Calculated results with some random noise added

monoclinic HfO2, single Sr atom replacing Hf immediately neighbouring the F interstitial by approximate HSE06 (remark: Sr_Hf–F_i(0) can rearrange into a lower defect; the host may rearrange around Sr_Hf–F_i(0); Sr_Hf–F_i can rearrange into a lower defect; the host may rearrange around Sr_Hf(0); the host may rearrange around F_i(0); F_i can rearrange into a lower defect) -> defect-pair binding energy for Sr_Hf(0) + F_i(0) → Sr_Hf–F_i(0) 1.89 eV
silicon, germanium on the silicon site paired with interstitial nickel by approximate HSE06 (remark: Ge_Si–Ni_i(0) is lower with its parts further apart) -> binding energy (Fermi level at the conduction band's bottom) -0.35 eV
4H-SiC, 1NN complex of one Be atom in place of a host Si atom with B at a site normally held by Si by approximate HSE06 -> (-1/-2) level measured from the valence band maximum 0.84 eV
HfZrO4 in Pc, Sc on Hf's site next to Si on Hf's site, an ordered alloy by approximate HSE06 (remark: the host may rearrange around Sc_Hf–Si_Hf(+1); the host may rearrange around Sc_Hf(+1)) -> binding energy for E_F pinned at the host's own trapped hole's level 0 eV
hexagonal GaN, In on Ga's site next to interstitial Be by approximate HSE06 -> binding energy (positive if they attract) (Fermi level at the conduction band's bottom) 0.28 eV
α-Al2O3, C on Al's site next to F on O's site by approximate HSE06 (remark: C_Al–F_O can rearrange into a lower defect) -> binding energy (positive if they attract) (C_Al(-1) + F_O(+1) → C_Al–F_O(0)) 1.67 eV
monoclinic ZrO2, complex of Ca on the Zr site and substitutional Cl on the O sublattice by approximate HSE06 (remark: the host may rearrange around Ca_Zr–Cl_O(+2); a lower state of Ca_Zr–Cl_O(+2) may be missing; the host may rearrange around Ca_Zr(0)) -> binding energy (positive if they attract) (Ca_Zr(0) + Cl_O(+2) → Ca_Zr–Cl_O(+2)) 1.4 eV
A-La2O3, N_O-Y_La complex by approximate HSE06 (remark: the host may rearrange around N_O–Y_La(+3); the host may rearrange around N_O–Y_La(+2)) -> thermodynamic charge transition level (+3/+2) from the valence band 1.56 eV